Neural-network predictions (not calculations)

BaP10 (Cmc21), S on P's site by ML-r2SCAN with HSE06 band edges (remark: further charges may be stable) => (1+/0) CTL above the VBM 1.3 eV
InBN2 (Pmc21), nitrogen-on-indium antisite by ML-r2SCAN with HSE06 band edges (remark: further charges may be stable) => (1+/0) CTL above the VBM 0.8 eV
gallium(III) nitride (GaN) (P63mc), silicon incorporated on the gallium sublattice by ML-DFT (r2SCAN) (remark: further charges may be stable) => (1+/0) CTL above the VBM 3.1 eV
LiCaPO4 (P61), C on O's site by ML-hybrid DFT (HSE06) (remark: further charges may be stable) => (1+/0) CTL above the VBM 3.4 eV
Rb3AmF8 (I4/mmm), interstitial Rb by ML-hybrid DFT (HSE06) (remark: further charges may be stable) => (1+/0) CTL above the VBM 2.6 eV
CdP2 (P43212), P vacancy by ML-DD-RSH-CAM (remark: further charges may be stable) => (1+/0) CTL above the VBM 1.0 eV
Rb5Ag3Sn4Te8 (C2/m), interstitial Te by ML-r2SCAN+rVV10 with HSE06 band edges (remark: further charges may be stable) => (1+/0) CTL above the VBM 0.1 eV
TiGeO4 (Cmmm), antimony incorporated on the germanium sublattice by ML-DD-RSH-CAM (remark: further charges may be stable) => (1+/0) CTL above the VBM 3.6 eV
lanthanum fluoride selenide (LaSeF) (P63/mmc), chlorine incorporated on the selenium sublattice by ML-r2SCAN with HSE06 band edges (remark: further charges may be stable) => (1+/0) CTL above the VBM 2.6 eV
Na2Ta4O11 (R-3c), Mn on Ta's site by ML-hybrid DFT (HSE06) (remark: further charges may be stable) => (1+/0) CTL above the VBM 0.6 eV
Cd4BeTe5 (Imm2), bromine incorporated on the tellurium sublattice by ML-r2SCAN with HSE06 band edges (remark: further charges may be stable) => (1+/0) CTL above the VBM 1.8 eV
BaWO4 (I41/a), Eu on Ba's site by ML-hybrid DFT (HSE06) (remark: further charges may be stable) => (1+/0) CTL above the VBM 2.8 eV